Surrogate-model predictions

At the ML-r²SCAN+rVV10 level, a FeRh (110)/Lu₂WO₆ (101) junction (remark: this method failed a lab check: work of separation) shows a work of separation of 1.69 J/m².
According to ML-r²SCAN+rVV10, a ScPd₃ (100)/LaZn₅ (0001) junction has a work of separation of 3.49 J/m².
According to ML-r²SCAN+rVV10, Pnnm Pd2B(110) on R-3 CaPdF6(01-12) (remark: this method failed a lab check: work of separation) has a work of separation of 1.12 J/m².
At the ML-r²SCAN+rVV10 level, a Pd₃Sn (110)/Dy₂O₂Te (103) junction (remark: this method failed a lab check: work of separation) shows a work of separation of 1.52 J/m².
According to ML-r²SCAN+rVV10, a CoSi (100)/LaMg₃ (111) junction has a work of separation of 2.74 J/m².
At the ML-r²SCAN+rVV10 level, a ScPt₃ (100)/TlInS₂ (0001) junction (remark: this method failed a lab check: work of separation) shows a work of separation of 1.15 J/m².
According to ML-r²SCAN+rVV10, a Ni₃Sn₄ (001)/InGaAs₂ (001) [zincblende (100)] junction (remark: this method failed a lab check: work of separation) has a work of separation of 1.31 J/m².
At the ML-r²SCAN+rVV10 level, a Ru₂Si (010)/SrF₂ (110) junction (remark: this method failed a lab check: work of separation) shows a work of separation of 0.63 J/m².
At the ML-r²SCAN+rVV10 level, a Ni₃Si (111)/monoclinic MoO₂ (101̄) junction shows a work of separation of 1.62 J/m².
According to ML-r²SCAN+rVV10, a NdB₆ (111)/ZrTe₂ (0001) junction has a work of separation of 0.46 J/m².
At the ML-r²SCAN+rVV10 level, P63/mmc NiAs(10-10) on C2/c Ta6S(001) shows a work of separation of 4.04 J/m².
At the ML-r²SCAN+rVV10 level, an Al (110)/CrN (100) junction (remark: this method failed a lab check: work of separation) shows a work of separation of 1.83 J/m².